Estimates, from a fitted model

Columns: ML-estimated volume per atom [Å³]; ML-estimated formation enthalpy [eV atom⁻¹]; ML-estimated room-temperature thermal conductivity [W/(m K)]
Sc2Li3Sb3O12: 11.1 -2.43 5.3
trigonal NdLuO3 (P-3m1, no. 164): 14.2 -3.83 2.49
Sr3Zn2C2N6: 15.6 -0.73 2.12